orthorhombic MoSc3C3 (space group Cmcm, No. 63) was studied in ML-r²SCAN, where its bulk resistivity at room temperature equals 69 μΩ cm. a film of orthorhombic ScAlN2 (100) [wurtzite (11-20)] on SiO2 (101) [I-42d] was studied in ML-r2SCAN+rVV10 with HSE06 band edges, where its valence band offset (ScAlN2 relative to SiO2) equals 3.1 eV. orthorhombic Cd3Si (space group Pmmn, No. 59) was studied in ML-r2SCAN, from the Fermi surface, where its mean plasma energy ħω_p equals 6.5 eV. Within ML-r2SCAN+rVV10, the (111) surface plane of cubic In2PtLi (space group Fm-3m, No. 225) is found to have a workfunction of 3.5 eV. Within ML-r2SCAN+rVV10, monoclinic Ba6S5F (space group C2/m, No. 12) is found to have a bare plasma frequency ωpl of 2.4 eV. The (4-3-11) surface plane of rhombohedral TiMn2Ba2O8 (space group R3, No. 146) (from the bulk band edges) was studied in ML-r2SCAN+U, where its ionization potential (IP) equals 6.1 eV. ZrO (space group Pm-3m) was studied in ML-r²SCAN, where its modulus of rigidity equals 68 GPa. Within ML-r²SCAN, orthorhombic VScLiO4 (space group Cmcm, No. 63) (remark: without LO-TO splitting) is found to have an ω_max(Γ) of 832 cm^-1. a film of orthorhombic Si2N2O (110) on cubic NbRuSb (110) was studied in ML-r2SCAN+rVV10 with HSE06 band edges, where its valence band offset (Si2N2O relative to NbRuSb) equals -2.3 eV. Within ML-r²SCAN, NiGa on a Ge (001) substrate is found to have an interfacial energy of 0.9 J/m². A dilute Te impurity in cubic Nb (space group Im-3m, No. 229) was studied in ML-r²SCAN, where its enthalpy of solution from the pure element equals -0.6 eV. Within ML-HSE, the (110) surface plane of monoclinic ZrCu2Se2S (space group C2/m, No. 12) (from the bulk band edges) is found to have an ionization potential (IP) of 5.5 eV. Within ML-r²SCAN, NbO on a BP (001) substrate is found to have an interfacial energy of -0.4 J/m². monoclinic MgCa2I6 (space group C2/m, No. 12) was studied in ML-r2SCAN+rVV10, where its effective mass of holes equals 1.2 mₑ. Within ML-r2SCAN+D3, amorphous Sb13Ge19Si9S59 (remark: a learned potential made the glass) is found to have a form. energy of -0.3 eV atom⁻¹. monoclinic Sn3CaSe4 (space group Pm, No. 6) was studied in ML-r2SCAN+rVV10 (remark: without LO-TO splitting), where its ω_max(Γ) equals 214 cm^-1.